Approximate values from a learned model (not simulated directly):

Within ML-DFT-r2SCAN, scandium in palladium at 850 K is found to have a Gibbs energy of GB segregation of -0.04 eV.
Tl-doped hcp-Co at 600 K was studied in ML-DFT-r2SCAN, where its Gibbs energy of GB segregation equals -0.83 eV.
zirconium in tantalum at 600 K was studied in ML-DFT-r2SCAN, where its Gibbs energy of GB segregation equals -0.53 eV.
Within ML-DFT-r2SCAN, iron in palladium at 700 K is found to have a Gibbs energy of GB segregation of -0.08 eV.
Within ML-DFT-r2SCAN, hafnium in ruthenium at 750 K is found to have a Gibbs energy of GB segregation of -0.46 eV.
Within ML-DFT-r2SCAN, boron in tantalum at 800 K is found to have a Gibbs energy of GB segregation of -2.56 eV.
carbon in tungsten at 600 K was studied in ML-DFT-r2SCAN, where its Gibbs energy of GB segregation equals -2.84 eV.
manganese in nickel at 900 K was studied in ML-DFT-r2SCAN, where its Gibbs energy of GB segregation equals -0.21 eV.
Within ML-DFT-r2SCAN, barium in titanium at 600 K is found to have a Gibbs energy of GB segregation of -0.61 eV.
Within ML-DFT-r2SCAN, selenium in copper at 400 K is found to have a Gibbs energy of GB segregation of -0.86 eV.
nitrogen in copper at 800 K was studied in ML-DFT-r2SCAN, where its Gibbs energy of GB segregation equals -0.57 eV.
Within ML-DFT-r2SCAN, carbon in nickel at 550 K is found to have a Gibbs energy of GB segregation of -0.82 eV.